zircon-type yttrium orthovanadate, manganese replacing yttrium by ML-r2SCAN with HSE06 band edges (remark: further charges may be stable) -> (0/+) level relative to the valence band maximum 1.19 eV
BaSe3 [P-421m], Br on Se's site by ML-HSE06 (remark: further charges may be stable) -> (0/+) level relative to the valence band maximum 0.80 eV